Estimates, from a fitted model

ML-estimated band gap energy [electron-volts]
MnS2O4: 4.26
Br4CaZn: 5.36
Na3Sr6B5S15: 3.35
RbDySiSe4 (P21): 2.64
Ca0.05Sr0.95Au2O4: 2.02
CaB4S7: 3.70
PH4FeCl3: 3.24
Zr4S7: 1.55
HfS1.81Se0.19: 1.65
K2PdBr1.65Cl2.35: 1.75
Cd0.8Ni0.2S: 1.88
AlZnGaSe4: 2.93
Sr2ZnMo0.95Hf0.05O6: 2.73
Cu(BrO3)2: 2.82
Cd2Cu5Ge2Se9: 1.17
Cu2Cd0.8Zn0.2SiTe4 (I-42m): 1.37
Cd0.98Hg0.02Te: 1.37
Ga2Ru0.94Ni0.06: 0.44
Tl2AsP2S7: 2.37
Au2MnCl4: 2.89
GaCuBSe4: 2.18
SrLi12S2O9: 4.98
MgSnAs2: 1.11
Na3Te2PS2: 2.12
Cs5Hg2F4Br5: 3.37
ICd2N: 2.06
Eu3Al2As4: 0.78
HoAgTe2: 1.21
Li2Yb2WCO9: 3.82
Fe0.8Mn1.2P2S6: 2.05
CsI3Cl: 1.82
Cs2LiLuBr6: 6.15